Estimates for ideal, clean interfaces

At the ML-estimated r2SCAN+rVV10 level, lithium(110) on top of Pt3Si(11-1) shows an interface separation energy of 2.96 J m⁻².

According to ML-estimated r2SCAN+rVV10, dinickel silicide (100) on top of lanthanum oxyorthosilicate (100) (remark: this method failed a lab check: work of separation) has an interface separation energy of 1.58 J m⁻².

At the ML-estimated r2SCAN+rVV10 level, Fm-3m ThN(100) on I41/a SrWO4(112) (remark: this method failed a lab check: work of separation) shows an interface separation energy of 1.56 J m⁻².

At the ML-estimated r2SCAN+rVV10 level, P-3m1 Hf2N2S(0001) on P-3m1 CaZn2As2(0001) shows an interface separation energy of 0.74 J m⁻².

At the ML-estimated r2SCAN+rVV10 level, technetium(0001) on top of V3S(101) shows an interface separation energy of 4.42 J m⁻².

At the ML-estimated r2SCAN+rVV10 level, Pm-3n V3Si(100) on R-3m YOF(0001) (remark: this method failed a lab check: work of separation) shows an interface separation energy of 0.78 J m⁻².

At the ML-estimated r2SCAN+rVV10 level, Ta(110) on AlPO4(10−12) (berlinite structure) (remark: this method failed a lab check: a work of adhesion's change between two substrates) shows a work of interfacial separation per unit area of 1.76 J m⁻².

According to ML-estimated r2SCAN+rVV10, Cd(0001) on NaF(001) (rock salt structure) (remark: this method failed a lab check: a work of adhesion's change between two substrates) has a work of interfacial separation per unit area of 0.28 J m⁻².

According to ML-estimated r2SCAN+rVV10, P63/mmc AuSn(10-10) on I41/amd CaCrO4(101) (remark: this method failed a lab check: work of separation) has an interface separation energy of 0.63 J m⁻².

According to ML-estimated r2SCAN+rVV10, tantalum disilicide (10-10) on top of zinc fluoride (110) (remark: this method failed a lab check: work of separation) has an interface separation energy of 1.56 J m⁻².

At the ML-estimated r2SCAN+rVV10 level, tribarium silicate (001) on top of LiC(011) shows an interface separation energy of 0.6 J m⁻².

According to ML-estimated r2SCAN+rVV10, ditantalum boride (001) on top of potassium fluoride (100) (remark: this method failed a lab check: work of separation) has an interface separation energy of 0.43 J m⁻².

At the ML-estimated r2SCAN+rVV10 level, tantalum nitride (10-10) [P-6m2] on top of LaCd(111) shows an interface separation energy of 2.06 J m⁻².

At the ML-estimated r2SCAN+rVV10 level, cesium hexachloroplatinate (110) on top of lanthanum oxyfluoride (101) shows an interface separation energy of 0.29 J m⁻².

At the ML-estimated r2SCAN+rVV10 level, V3Sn(100) on top of technetium(0001) shows an interface separation energy of 4.38 J m⁻².

At the ML-estimated r2SCAN+rVV10 level, yttrium(0001) deposited on YB-terminated yttrium diboride (11−21) (remark: this method has passed no lab check, and failed one on pairs that react) shows a work of interfacial separation per unit area of 2.79 J m⁻².

According to ML-estimated r2SCAN+rVV10, P63/mmc Nd(0001) on P42/mnm IrO2(110) has an interface separation energy of 5.2 J m⁻².

According to ML-estimated r2SCAN+rVV10, P63/mmc Ti2InN(0001) on P42/mnm RuO2(101) has an interface separation energy of 5.88 J m⁻².

At the ML-estimated r2SCAN+rVV10 level, magnesium(0001) on top of thulium oxysulfide (0001) (remark: this method failed a lab check: work of separation) shows an interface separation energy of 1.31 J m⁻².

According to ML-estimated r2SCAN+rVV10, holmium monotelluride (100) on top of AgIn5Se8(001) (remark: this method failed a lab check: work of separation) has an interface separation energy of 0.88 J m⁻².

According to ML-estimated r2SCAN+rVV10, tantalum diantimonide (10-1) on top of hafnium(10-11) has an interface separation energy of 2.55 J m⁻².

At the ML-estimated r2SCAN+rVV10 level, Fm-3m Tl2PtCl6(111) on I41/amd ScVO4(100) shows an interface separation energy of 0.43 J m⁻².

At the ML-estimated r2SCAN+rVV10 level, SRO(010) on top of niobium-tin(100) shows an interface separation energy of 4.32 J m⁻².

According to ML-estimated r2SCAN+rVV10, titanium disilicide (021) [Cmcm] on top of beryllium telluride (110) (remark: this method failed a lab check: work of separation) has an interface separation energy of 0.67 J m⁻².